crystal; symmetry; system; theory; remark; result
CaNp2O3(PO4)2; C2/c; (010) surface, from the bulk band edges; ML-DFT-r2SCAN; -; ionisation energy 6.64 eV
LaCoAg; Pmma; -; ML-DFT-r2SCAN; -; predicted band gap 0.00 eV
GaLiO8W2; #13; tantalum dopant on a lithium site (Ta(Li)), at the allowed chemical potentials that minimize its formation energy; ML-r2SCAN with HSE06 band edges; further charges may be stable; defect formation energy with EF halfway between the VBM and CBM -1.85 eV
NiAuTe2; R-3m; -; ML-r2SCAN+rVV10; -; predicted band gap 0.00 eV
amorphous Al57Si36Ta7 oxide; -; -; ML-DFT-r2SCAN; a learned potential made the glass; predicted band gap (tail states included) 4.18 eV
CoFr3H10Si3; #164; -; ML-HSEsol; -; predicted band gap 2.56 eV
Ia-3 Gd2O3(110)/R-3m KBiS2(10-14); -; -; ML-r2SCAN+rVV10 with HSE06 band edges; 4f levels left out; VBM of the film relative to the substrate -1.48 eV
CuS5SbSr2; #2; -; ML-r2SCAN+rVV10; -; elastic shear modulus 21.0 GPa
GeMo3; #59; -; ML-DFT-r2SCAN; -; plasma frequency 5.31 eV
BeLa2S5Sr; #140; -; ML-DFT-r2SCAN; -; effective mass of a hole (m*h) 0.79 m_0
CMn3W3; #166; -; ML-DFT-r2SCAN; -; elastic shear modulus 133 GPa
glassy SiMgYON (20 at.% Si, 10 at.% Mg, 10 at.% Y, 50.5 at.% O and 9.6 at.% N); -; -; an ML model of a learned potential; -; mass per unit volume 3.43 g/cc